# Output of a DFT surrogate for possibly hypothetical materials (not calculations)

crystal, symmetry, case, method, remark, result
ZrTaSi₂PS (101), "P2₁/m, monoclinic", -, ML-RPBE, -, E_ads(S) from RPBE -1.1 eV
Pd5In2Si, Pbam, (100) surface, ML-DFT (LDA), -, work function φ 4.7 eV
Al₆P₂CO₇, "P6₃, hexagonal", "fluorine-for-oxygen substitution (F(O)), in the growth limit that most favours this defect", ML-r2SCAN with HSE06 band edges, further charges may be stable, formation energy with the Fermi level at midgap 1.3 eV
Zr₄In₂Au, "I4₁/amd, tetragonal", "neutral gold monovacancy (V(Au)), in the gold-rich limit", ML-DFT-r2SCAN, -, E_f 2.7 eV
68.5Al₂O₃–11.7B₂O₃–19.8HfO₂ glass (mol%), -, -, ML-DFT-r2SCAN, a learned potential made the glass, ε_s 9
ordered Ga₀.₅Al₀.₅P, "I4̄2d, tetragonal", phosphorus monovacancy (V(P)), ML-r2SCAN with HSE06 band edges, further charges may be stable, E(0/1+) - E_VBM 1.4 eV
Ho₂Al₆Cr₃Os₉, "Cmc2₁, orthorhombic", -, ML-DFT-r2SCAN, -, formation energy -0.4 eV per atom
LiLa3Zn14In3Ni4Au3, Imm2, -, ML-DFT-r2SCAN, -, Drude plasma energy ħΩ_p 3.6 eV
SmCdB₅O₁₀, "P2₁/c, monoclinic", -, ML-DFT-r2SCAN, without LO-TO splitting, ω_max(Γ) 1395 cm^-1
Y5Cu9Ni6, P4/mmm, -, ML-DFT-r2SCAN, without LO-TO splitting, ω_max(Γ) 259 cm^-1
RbAlF4, Pa-3, -, ML-r2SCAN+rVV10, without LO-TO splitting, ω_max(Γ) 681 cm^-1
Li₂SiSe₃, "P6₃/m, hexagonal", -, ML-DFT-r2SCAN, -, "average lattice thermal conductivity κ_L at 300 K without isotope scattering (Boltzmann transport equation, r2SCAN) 1.6 W/mK"
K₂ZnPo₂, "Ibam, orthorhombic", -, ML-DFT-r2SCAN, without LO-TO splitting, ω_max(Γ) 171 cm^-1
Ni4AgBi, C2/m, -, ML-DFT-r2SCAN, -, predicted bandgap 0.0 eV
trigonal SnS₂ (0001) deposited on trigonal CdAs₂O₆ (101̄1), -, -, ML-r2SCAN+rVV10, this method failed a lab check, separation work 0.3 J/m2
InO₀.₆₅₉N₀.₅₆₁ glass, -, -, ML-DFT-r2SCAN, a learned potential made the glass, ε_s 19